These calculated values have been blurred a little, so none is exact

crystal, space group, case, theory, remark, result
β-Ga2O3, -, V_O vacancy beside a V_Ga vacancy, approximate HSE06, v_Ga–v_O can rearrange into a lower defect; v_Ga can rearrange into a lower defect, binding energy (positive if they attract) (v_Ga(-3) + v_O(+2) → v_Ga–v_O(-1)) 3.58 eV
"Hf0.5Zr0.5O2 in hafnia's polar orthorhombic form, with Hf and Zr in alternate (001) planes", -, single Sc atom replacing Hf with one Ta atom in place of a host Hf atom as its nearest neighbour, approximate HSE06, -, transition level below conduction band (0/-1) 1.05 eV
cuprite Cu2O, -, complex of the O vacancy and a vacant O site, approximate HSE06, -, thermodynamic 0/-1 level above the valence band 1.79 eV
monoclinic ZrO2, -, one N atom in place of a host O atom and the H interstitial side by side, approximate HSE06, -, transition level for 0/-2 relative to the VBM 4.77 eV
polar orthorhombic HfO2, -, -1 state of the N_O-V_O pair, approximate r2SCAN, "The program warned of excitonic_instability at the lowest form or on the highest hop, so an electronic state may not be the lowest; At the highest saddle the closed shell isn't the lowest electronic state; If the spin changes on the way, to 2 unpaired electrons, the barrier in HSE06 could be as low as 3.03 eV", kinetic barrier to long-range diffusion (along [0 0 1]) 2.91 eV
zinc-blende GaAs, F-43m, first-neighbour pair formed by the Si-on-Ga substitution and Te at a site normally held by As, approximate HSE06, -, energy of the +2/0 transition above the valence band top 1.32 eV
hexagonal BN, -, O_N-V_B complex, approximate HSE06, v_B can rearrange into a lower defect, binding energy (Fermi level at mid-gap) 3.82 eV
2H-WS2, -, vacant W site with a single H interstitial as its nearest neighbour, approximate HSE06, -, binding energy (positive if they attract) (between neutral defects) 2.61 eV
MgO, Fm-3m, "Ga hopping via vacancies, rock-salt, on Mg's site, paired with a vacancy of Mg, charge -1", approximate r2SCAN, -, migration energy (in all three dimensions) 2.25 eV
ZnSe, F-43m, "N substituting Se and migrating via a Se vacancy in charge state -1, zinc-blende", approximate r2SCAN, -, migration enthalpy (in all three dimensions) 2.47 eV
wurtzite BeO, -, nearest-neighbour pair of an empty Be lattice site and the Be vacancy, approximate HSE06, v_Be–v_Be(-4) may not be converged; v_Be–v_Be can rearrange into a lower defect, binding energy (positive if they attract) (v_Be(-2) + v_Be(-2) → v_Be–v_Be(-4)) -1.95 eV
TiO2, I41/amd, "N_int [+3], anatase", approximate r2SCAN, -, migration barrier (in all three dimensions) 1.78 eV
α-quartz SiO2, -, P replacing a Si atom, approximate HSE06, -, ε(+1/-1) − E_V 6.41 eV
"In0.5Ga0.5As, with In and Ga in alternate (001) planes (the real alloy is mostly random)", -, Te on As's site next to interstitial H, approximate HSE06, the host may rearrange around Te_As–H_i(0), "binding energy, neutral complex from neutral partners 0.39 eV"
HfSiO4, I41/amd, missing Hf atom beside a Ti_Hf substitution, approximate HSE06, -, binding energy (positive if they attract) (between neutral defects) 0.49 eV
orthorhombic YF3, -, +1 state of interstitially diffusing H, approximate HSE06, -, activation energy for migration (within the (0 1 0) plane) 0.29 eV
α-Ge, -, extra O atom between lattice sites immediately neighbouring N on the Ge sublattice, approximate HSE06, -, binding energy of the pair in charge state 0 0.75 eV
GaP, F-43m, "migration of interstitial Pt, zinc-blende, charge 0", approximate HSE06, -, energy barrier for diffusion (excluding formation) (in all three dimensions) 0.76 eV
rutile SnO2, -, nearest-neighbor pair of the Sn vacancy and a V_O vacancy, approximate HSE06, v_O–v_Sn can rearrange into a lower defect, transition level above valence band (-1/-2) 1.77 eV
wurtzite AlN, P63mc, C on N's site next to a vacancy of N, approximate HSE06, -, E_C − ε(0/-1) 1.07 eV
cubic Y2O3, Ia-3, Ca_Y-Si_Y complex, approximate HSE06, the host may rearrange around Ca_Y–Si_Y(+2); the host may rearrange around Ca_Y(+1), Fermi-level-dependent binding energy at the host's own trapped hole's level 0.88 eV
LaAlO3, R-3c, "phosphorus migration by the interstitial mechanism, rhombohedral, charge -1", approximate HSE06, "r2SCAN's barrier changed by -0.32 eV from the smaller supercell to the larger, so it may not be converged in the cell's size", diffusion barrier (in all three dimensions) 0.76 eV
zinc-blende InP, -, Mg-on-In substitution directly beside Mg substituting for In, approximate HSE06, the host may rearrange around Mg_In–Mg_In(0), pair binding energy at total charge 0 -0.16 eV
InGaZnO4, P2/m, "F on O's site next to N on O's site, an ordered alloy", approximate HSE06, -, binding energy of the neutral pair 0.81 eV